Properties predicted by machine learning for real and hypothetical materials

tetragonal LaYMg3 [P-4]; ML-r2SCAN; min. plasma freq. 1.82 eV
rhombohedral YAu3Al7 [R-3c]; ML-r2SCAN; min. plasma freq. 2.29 eV
tetragonal Ac3LaBe2Pt12 [I-4m2]; ML-r2SCAN; min. plasma freq. 2.48 eV
WRuPd [Cmcm]; ML-r2SCAN; min. plasma freq. 2.91 eV
hexagonal Zr3Co2RhGa3 [P-62m]; ML-r2SCAN; min. plasma freq. 2.18 eV
hexagonal ScHfAu2Al2 [P-6m2]; ML-r2SCAN; min. plasma freq. 3.36 eV
Y2GeAs [Cmcm]; ML-r²SCAN+rVV10; min. plasma freq. 1.98 eV
Ba2Pd2Ge [Fdd2]; ML-r2SCAN; min. plasma freq. 0.44 eV
tetragonal V5In2As [I4/mcm]; ML-r2SCAN; min. plasma freq. 1.18 eV
rhombohedral W2Rh3Li2 [R-3m]; ML-r2SCAN; min. plasma freq. 3.29 eV
orthorhombic MgPt3Ge2 [Imma]; ML-r2SCAN; min. plasma freq. 2.89 eV
LiPd2Al [Amm2]; ML-r2SCAN; min. plasma freq. 5.60 eV
tetragonal Zr4ZnSi [P4/mcc]; ML-r2SCAN; min. plasma freq. 2.84 eV
orthorhombic MgIr3Au2 [Cmmm]; ML-r2SCAN; min. plasma freq. 3.62 eV
Er2Fe2Si2C [C2/m]; ML-r2SCAN; min. plasma freq. 1.31 eV
Si2Zn5Pb [Cmcm]; ML-r2SCAN; min. plasma freq. 3.08 eV
ZnGa2Al2 [C2/c]; ML-r2SCAN; min. plasma freq. 8.03 eV
Ga6Se [P-1]; ML-r2SCAN; min. plasma freq. 3.46 eV
hexagonal ScZrCu2Ga2 [P-6m2]; ML-r2SCAN; min. plasma freq. 3.05 eV
Y2CuGa [P4/mmm]; ML-r2SCAN; min. plasma freq. 3.65 eV
monoclinic Sb3MoSe2S6 [Pm]; ML-r²SCAN+rVV10; min. plasma freq. 0.33 eV
trigonal La2NiPt3As2 [P3m1]; ML-r2SCAN; min. plasma freq. 2.15 eV
triclinic Ba2Ge6SnSb [P-1]; ML-r2SCAN; min. plasma freq. 1.67 eV
monoclinic La2BC2 [C2/m]; ML-r2SCAN; min. plasma freq. 2.79 eV